Estimates for ideal, clean interfaces

crystal  theory  remark  work of separation [J/m²]
Co (0001)/ZnAl2O4 (001) (spinel type)  ML-r2SCAN+rVV10  this method failed a lab check: a work of adhesion's change between two substrates  1.25